Neural-network predictions for materials that may not exist (not calculations).

When Fe3TiV2(ScS4)6 in P1 is calculated with ML-r²SCAN+U, the predicted E_gap is 0.27 eV.